Estimated by a model fitted to DFT

compound & space group & system & theory & remark & result \\
\hline
ZnO & - & Sc atom occupying a Zn lattice site paired with interstitial vanadium & estimated HSE06 & shallow levels aren't counted & (4+/3+) level's depth below the conduction band minimum 1.81 eV \\
alpha-quartz SiO2 & - & complex of phosphorus substituting for oxygen and phosphorus on the oxygen site & surrogate HSE06 & - & binding energy evaluated at the valence band's top 0.43 eV \\
bulk 2H-WS2 & - & substitutional Si on the W site as a nearest neighbour of the N-on-S substitution & surrogate HSE06 & - & binding energy (positive if they attract) (between neutral defects) 0.09 eV \\
rhombohedral LaAlO3 & R-3c & Si on the Al sublattice directly beside substitutional Sc on the La site & estimated HSE06 & - & equilibrium binding energy at the conduction band's bottom 0.07 eV \\
C-type Sc2O3 & - & first-neighbour pair formed by C at a site normally held by Sc and a single F atom replacing O & surrogate HSE06 & - & neutral binding energy 2.64 eV \\
zinc-blende GaAs & - & Ba on Ga's site next to Be on Ga's site & estimated HSE06 & - & fixed-charge binding energy for Ba_Ga(-1) + Be_Ga(-1) → Ba_Ga–Be_Ga(-2) 0.05 eV \\
wurtzite GaN & - & Mo on the Ga site paired with Si on the Ga site & ML-HSE06 & - & energy gain upon Mo_Ga(+3) + Si_Ga(+1) → Mo_Ga–Si_Ga(+4) -1.44 eV \\
ZrSiO4 & - & interstitial Ge, q = +2, zircon-type & surrogate r2SCAN & - & migration barrier 0.65 eV \\
TiO2 & P42/mnm & +1 state of Ni in interstitial configuration, rutile & ML-estimated r2SCAN & - & migration barrier 0.5 eV \\
zinc-blende InP & F-43m & Si on P's site next to interstitial O & surrogate HSE06 & - & fixed-charge binding energy for Si_P(-1) + O_i(0) → Si_P–O_i(-1) 0.22 eV \\
sinoite (Si2N2O) & - & Ag on Si's site next to Sr on Si's site & ML-estimated HSE06 & - & binding energy for E_F pinned at mid-gap -0.88 eV \\
wurtzite AlN & - & first-neighbour pair formed by a single N interstitial and an extra Ni atom between lattice sites & estimated HSE06 & shallow levels aren't counted & +2/+1 charge-state transition energy above the VBM 1.01 eV \\
zinc-blende ZnSe & - & Ni atom at an interstitial site in charge state +2 & ML-HSE06 & - & long-range migration barrier 0.56 eV \\
diamond & - & Be_C-Fe_i complex & ML-estimated HSE06 & shallow levels aren't counted & thermodynamic +1/0 level above the valence band 1.39 eV \\
zinc-blende ZnTe & - & As_Zn-K_Zn complex & surrogate HSE06 & shallow levels aren't counted & distance of the 0/-1 level below the conduction band 0.86 eV \\
β-Si3N4 & P63/m & complex of an empty N lattice site and a single Ca atom replacing Si at nearest-neighbour separation & ML-HSE06 & shallow levels aren't counted & thermodynamic charge transition level (+2/+1) from the valence band 0.28 eV \\
bulk hexagonal BN & - & Fe on B's site next to Se on N's site & ML-predicted HSE06 & shallow levels aren't counted & transition level below conduction band (+1/0) 3.76 eV \\
theta-Al2O3 & C2/m & complex of N at an O site and interstitial Cu & ML-estimated HSE06 & - & energy lowering upon pairing, N_O(-1) + Cu_i(+1) → N_O–Cu_i(0) 1.23 eV \\
bulk 2H-WSe2 & - & Ge(i), q = -2 & surrogate r2SCAN & - & energy barrier for diffusion (excluding formation) 1.28 eV \\
monoclinic HfO2 & P21/c & N at an O site paired with Re replacing a Hf atom & ML-estimated HSE06 & shallow levels aren't counted & distance of the -2/-3 level below the conduction band 0.22 eV \\
Si & - & diffusing Mn interstitials in charge state +2, diamond-cubic & ML-predicted HSE06 & - & kinetic barrier to long-range diffusion 0.84 eV \\
LiTaO3 & R3c & Pt interstitial, q = 0, rhombohedral & estimated HSE06 & - & rate-limiting migration barrier 1.25 eV \\
TiC & Fm-3m & Ga substituting Ti and migrating via a Ti vacancy, rock-salt & ML-predicted r2SCAN & - & migration barrier 5.13 eV \\
ZrO2 & - & Te_int^0, monoclinic & ML-estimated HSE06 & - & migration barrier 1.93 eV \\
zinc-blende GaSb & - & V_Ga-Cr_i complex & surrogate HSE06 & - & Fermi-level-dependent binding energy at the valence band's top 1.39 eV \\
hexagonal La2O3 & - & interstitial lithium beside fluorine substituting for oxygen & ML-predicted HSE06 & - & fixed-charge binding energy (q = 0) 0.43 eV \\
GeO2 & P42/mnm & Mo(i)^+1, rutile & ML-predicted HSE06 & - & long-range migration barrier 1.43 eV \\
bixbyite In2O3 & - & Cl_O-Sc_In complex & ML-HSE06 & - & binding energy evaluated at the host's own trapped hole's level -0.12 eV \\
Hf0.5Zr0.5O2 in hafnia's polar orthorhombic form, with Hf and Zr in alternate (001) planes & - & single C atom replacing Zr adjacent to the W_Hf substitutional defect & surrogate HSE06 & shallow levels aren't counted & (+2/+1) level measured from the valence band maximum 3.31 eV \\
rutile SnO2 & P42/mnm & Zn occupying one Sn site paired with substitutional C on the Sn site at nearest-neighbour distance & ML-predicted HSE06 & - & binding energy for C_Sn(0) + Zn_Sn(-2) → C_Sn–Zn_Sn(-2) 0.62 eV \\
MgO & Fm-3m & 1NN complex of P substituting for Mg with the Zn_Mg substitutional defect & ML-predicted HSE06 & - & binding energy (positive if they attract) (P_Mg(-1) + Zn_Mg(-1) → P_Mg–Zn_Mg(-2)) 1.05 eV \\
wurtzite BeO & - & Y at a site normally held by Be paired with a single Te atom replacing O at nearest-neighbour distance & ML-HSE06 & - & binding energy (positive if they attract) (Te_O(+3) + Y_Be(+1) → Te_O–Y_Be(+4)) -0.54 eV \\